Machine-learning estimates, not calculations

We ran ML-r²SCAN+rVV10 on Cu<sub>2</sub>SiSe<sub>3</sub>(010) (Cc) covered by Ca(111) (Fm-3m) (remark: this method failed a lab check: work of separation) and found that its work of separation is 2.09 J/m².
We ran ML-r²SCAN+rVV10 on the interface between La(001) and TiO2-terminated cubic perovskite-structured BaTiO<sub>3</sub>(001) (remark: this method failed a lab check: a work of adhesion's change between two substrates) and found that its work of separation is 2.54 J/m².